Estimated by a model fitted to DFT

HfSi(110) [Pnma]/YB$_{12}$(110) [Fm$\bar{3}$m] junction by surrogate r²SCAN+rVV10 -> work of separation 4.03 J/m²
R-3m PtCoO2(0001) on Pmmn CuTe(001) by surrogate r²SCAN+rVV10 -> work of separation 2.62 J/m²
Pm-3m LaCd(100) on P63/mmc MnAs(10-10) by surrogate r²SCAN+rVV10 -> work of separation 2.2 J/m²
LaNi$_{2}$(111) [Fd$\bar{3}$m]/CdCl$_{2}$(0001) [R$\bar{3}$m] junction by surrogate r²SCAN+rVV10 (remark: this method failed a lab check: work of separation) -> work of separation 0.69 J/m²